Estimated by a model fitted to DFT

1. Zr3O (0001)/NbAs2 (001): ML-predicted r2SCAN+rVV10 interface separation energy 3.7 J m⁻²
2. Ag (111) deposited on Zr-terminated SrZrO3 (010) (orthorhombic perovskite type): ML-predicted r2SCAN+rVV10 (remark: this method failed a lab check: a work of adhesion's change between two substrates) work of interfacial separation per unit area 0.9 J m⁻²
3. SnSe2 (0001)/BP (111)B: ML-predicted r2SCAN+rVV10 interface separation energy 0.8 J m⁻²
4. P6/mmm NbAu2(11-20) on P-1 Nb2Se9(001): ML-predicted r2SCAN+rVV10 (remark: this method failed a lab check: work of separation) interface separation energy 1.8 J m⁻²
5. TiAlN2 (001) [rock salt (100)]/CuAl2 (101): ML-predicted r2SCAN+rVV10 interface separation energy 1.8 J m⁻²
6. hexagonal MoTe2 (0001)/ZnPdF6 (0001): ML-predicted r2SCAN+rVV10 interface separation energy 0.5 J m⁻²
7. Pt (111)/BaCu2Se2 (001): ML-predicted r2SCAN+rVV10 (remark: this method failed a lab check: work of separation) interface separation energy 2.3 J m⁻²
8. I-42d CdSnP2(110) on R-3m KHoS2(10-14): ML-predicted r2SCAN+rVV10 interface separation energy 0.6 J m⁻²
9. Ce (111) deposited on TaN-terminated TaN (0001) (ε-TaN structure): ML-predicted r2SCAN+rVV10 (remark: this method has passed no lab check, and failed one on pairs that react) work of interfacial separation per unit area 3.7 J m⁻²
10. SrSn2As2 (0001)/LuNbO4 (22-1): ML-predicted r2SCAN+rVV10 (remark: this method failed a lab check: work of separation) interface separation energy 0.5 J m⁻²
11. TiC (100)/BaMoO3 (100): ML-predicted r2SCAN+rVV10 interface separation energy 1.9 J m⁻²
12. Be (0001) deposited on PtCoO2 (11−20) (delafossite type): ML-predicted r2SCAN+rVV10 (remark: this method has passed no lab check, and failed one on pairs that react) work of interfacial separation per unit area 3.1 J m⁻²
13. Fm-3m YH2(110) on P63/mmc ZrNi3(0001): ML-predicted r2SCAN+rVV10 interface separation energy 2.1 J m⁻²
14. TiRe (110)/RbHoSe2 (10-14): ML-predicted r2SCAN+rVV10 (remark: this method failed a lab check: work of separation) interface separation energy 1.5 J m⁻²
15. V (110)/TlErS2 (0001): ML-predicted r2SCAN+rVV10 (remark: this method failed a lab check: work of separation) interface separation energy 1 J m⁻²
16. Y2C3 (100)/Hf3Ge2 (100): ML-predicted r2SCAN+rVV10 interface separation energy 2.7 J m⁻²
17. Ni3P (110)/PdCoO2 (0001): ML-predicted r2SCAN+rVV10 interface separation energy 3.9 J m⁻²
18. Pm-3m ScPt3(100) on Fdd2 PtF4(010): ML-predicted r2SCAN+rVV10 (remark: this method failed a lab check: work of separation) interface separation energy 4.3 J m⁻²
19. TaSe3 (001)/MgTe2 (110): ML-predicted r2SCAN+rVV10 (remark: this method failed a lab check: work of separation) interface separation energy 0.4 J m⁻²
20. Pm-3m BaMoO3(110) on P63/mmc Zr2InN(0001): ML-predicted r2SCAN+rVV10 interface separation energy 3 J m⁻²
21. In (101)/SnWO4 (010): ML-predicted r2SCAN+rVV10 (remark: this method failed a lab check: work of separation) interface separation energy 0.4 J m⁻²
22. P63/mcm Sc5Ge3(0001) on R-3m YOF(01-12): ML-predicted r2SCAN+rVV10 (remark: this method failed a lab check: work of separation) interface separation energy 1.5 J m⁻²
23. NiS (10-11)/hexagonal NbN (10-10): ML-predicted r2SCAN+rVV10 interface separation energy 1 J m⁻²
24. Pt3Si (10-1)/Ti2InN (0001): ML-predicted r2SCAN+rVV10 interface separation energy 4.9 J m⁻²